Estimates, from a fitted model

# ML-estimated band gap [electronvolts]; ML-estimated mean atomic volume [Å³]; ML-estimated high-frequency dielectric constant
YCu0.99Rb0.01OTe 2.18, 18.51, 7.8
RbBa4Ga5Se12 2.52, 29.4, 5.3
AlTlS2 (C2/c) 2.74, 24.7, 5.8
HgAgRbS4Ge 2.19, 25.6, 5.2
Cs2SnI5.6Br0.4 1.26, 44.0, 4.63
Na0.5Cu0.5In5S8 1.83, 22.8, 6.4
NaGdTe2 2.13, 32.0, 7.0
LaRbGeS4 (P212121) 3.46, 27.1, 4.78
RbS8Sb5 1.68, 26.1, 8.9
KHo0.5Sc0.5C2O6 5.67, 12.90, 2.73
Li2Sc2Ge0.9Si0.1S6 2.69, 20.0, 5.5
Bi0.99In0.01TeI 0.45, 37.3, 12.1
PbAlBr4 3.64, 33.8, 3.84
K0.92Li0.08Be2B3O7 7.09, 10.72, 2.39
KCe2Cu0.75Ag0.25Se4 1.62, 27.3, 5.7
CrSF 1.78, 15.22, 6.1
KSb3Te2O12 3.83, 14.66, 3.74
Tb6Sb3NO15 3.69, 13.82, 3.95
Sr0.95Cu0.05O 3.44, 16.83, 3.52
CsDyZnTe2.92Se0.08 1.72, 35.4, 6.3
MgLa2Ba2O6 5.03, 16.26, 4.10
RbInSe3S7.85O0.15 2.16, 27.1, 5.2
Sr3N1.98O0.02 (R-3c) 1.07, 22.5, 6.0
Ca0.96Ba0.04O 6.64, 14.25, 3.42